Surrogate-model predictions

crystal, theory, remark, interface separation energy [J/m2]
tetragonal CuAu(001) grown on cubic ScNiSb(110), estimated r2SCAN+rVV10, this method failed a lab check: work of separation, 2.5